1. 3C-SiC–a-Sc0.6Ga0.4O1.5 interface: ML-r²SCAN with hybrid band edges (remark: a learned potential made the glass; this method failed a lab check) CBM of Sc0.6Ga0.4O1.5 relative to 3C-SiC 1.87 eV
2. film of Zr3Mg on a-Al2O3: ML-r2SCAN (remark: a learned potential made the glass) rigid work of separation 2.35 J m-2